Learned estimates of DFT results:

When DyHf15C16 [Im-3m, cubic] is calculated with ML-DFT (r2SCAN), the bulk modulus K is 240 GPa.
When a-AlTePOx (Al:Te:P = 56:24:20) is calculated with ML-r2SCAN+rVV10 (remark: a learned potential made the glass), the mass density (ρ) is 3.66 g/cc.
We ran ML-DFT (r2SCAN) on the Ag host with Br solute at T = 450 K and found that its GB segregation free energy is -0.57 eV.
We ran ML-DFT (r2SCAN) on a (131)-oriented surface of La8V3Cu2Ge6C [Amm2, orthorhombic] and found that its surface energy per unit area is 1.06 J/m².
When HfTa4InAg3Hg3O17 [P21/c, monoclinic] is calculated with ML-r2SCAN+D4, the predicted band gap Eg is 1.66 eV.
We ran ML-r2SCAN+rVV10 on a-Si–O (41 at.% Si and 59 at.% O, ρ = 2.506 g/cm³) (remark: a learned potential made the glass) and found that its Young's modulus (Y) is 108 GPa.
We ran ML-DFT (r2SCAN) on a crystalline Ti3AlC4 electrode on a-SiO2 (remark: a learned potential made the glass; this method failed a lab check) and found that its gate electrode EWF is 3.65 eV.
When a film of Ti4P3 on InGaP2(001) is calculated with ML-r2SCAN with HSE06 band edges (remark: this method failed a lab check), the electron injection barrier is 0.84 eV.